Mn on Gd's site in MgGd2O4 (space group Pnma) (in the growth that favours it most) was studied in ML-r2SCAN with HSE06 band edges (remark: further charges may be stable), where its formation energy with Fermi level in mid gap equals 1.10 eV.